Wherever a method is named below, the value is a machine-learned estimate of what it would give, not a calculation or measurement. Some random noise has been added.

The defect-defect binding energy that estimated HSE06 assigns to the 1NN complex of Co substituting for Cd with a single Cl atom replacing Te in CdTe (F-43m) (remark: all defects neutral) is 0.7 eV.
The estimated r2SCAN+rVV10 data give the work of separation (relaxed separated slabs minus the joined interface, per unit area, with the impurity on its preferred side) for RuAl(110) deposited over 5.9 atoms of N per square nanometre on CrB-type TaB(111) (remark: this method has passed no lab check, and failed one on pairs that react) as 3.1 J/m².
Estimated r2SCAN predicts the segregation energy (dopant energy at the best interface site minus that inside the semiconductor) for Ge substituting for Si at the interface of Ni2Ga3 on Si(110) (remark: an idealized interface) to be 0.1 eV.
This section concerns monolayer WSe2 containing an adsorbed Sc atom and Sc occupying one W site as nearest neighbours, whose pairing energy (isolated neutral defects minus neutral pair, positive if bound) in estimated HSE06 is 2.34 eV.
Checked the estimated HSE06 defect binding energy (pair and separate parts all uncharged, positive means bound) for the La vacancy with the Mn-on-Al substitution as its nearest neighbour in rhombohedral LaAlO3 and got about 0.2 eV.
The predicted segregation energy (dopant energy at the best interface site minus that inside the semiconductor) for a single B atom replacing Si at the interface of Si(111) with an overlayer of La4Rh3 (relaxed from COD 1541074) (remark: an idealized interface), using estimated r2SCAN, is -0.7 eV.
Result for SiGe, ordered as zinc blende (the real alloy is random) with an interstitial Pt atom sitting right next to the S_i defect, estimated HSE06 level, neutral complex binding energy: 0.8 eV.
What does estimated HSE06 give for the association energy (energy released on pairing, with all species neutral) of the O_i defect and substitutional La on the Ge site in adjacent positions in the germanium lattice? 1.75 eV.
Estimated relaxed work of separation for fluorite-type CaF2(111) covered first with F at a dose of 3.9e14 cm^-2 and then with Co(0001) (remark: not checked against measurements) (estimated r2SCAN): 0.4 J/m2.
As for one Mn atom in an interstitial position trapped at an empty Cu lattice site in Cu2O (Pn-3m), the binding energy (separated minus paired, all defects neutral) with estimated HSE06 comes out at 3.51 eV.
This section concerns Cr(110) on anti-CdI2-type Ta2C(0001) with F at an areal density of 12.0 nm^-2 where the two meet (remark: not checked against measurements), whose work of separation (relaxed separated slabs minus the joined interface, per unit area, with the impurity on its preferred side) in estimated r2SCAN is 1.04 J/m2.
Note that the estimated HSE06 association energy (energy released on pairing, with all species neutral) for the Ti-on-Sc substitution with an empty O lattice site as its nearest neighbour in Sc2O3 (Ia-3) is about -0.5 eV.
The entry for paratellurite-type TeO2(101) covered first with 11.6 atoms of S per square nanometre and then with Cu(111) (remark: not checked against measurements) records the estimated r2SCAN relaxed interfacial work of separation as 0.1 J/m².
[estimated r2SCAN] The segregation energy (energy change on moving the dopant from inside the semiconductor to its most stable interface site) for substitutional In on the Si site at the interface of CuS2 on Si(110) (remark: an idealized interface) is -1.0 eV.
For a system consisting of Si (Fd-3m) with interstitial S sitting right next to a single Mn interstitial, the estimated HSE06 neutral-pair binding energy is about 1.1 eV.
Modelling a single Hf interstitial attached to a single Al2V defect in Ge with estimated HSE06, one finds that the trap binding energy (last interstitial only, all species neutral, positive if trapped) is 2.28 eV.
[estimated r2SCAN+rVV10] The relaxed work of separation (impurity left on the energetically preferred surface) for the interface between Ir(001) and Li2CO3(001) (zabuyelite structure) containing 5.8 atoms of F per square nanometre (remark: this method failed a lab check: a work of adhesion's change between two substrates) is about 0.6 J/m2.
For an extra Cl atom between lattice sites at the interface between BaSi6 and Si(001) (remark: an idealized interface), estimated r2SCAN gives the interfacial segregation energy (energy at the preferred interface site, taking the semiconductor interior as zero) as -5.9 eV.
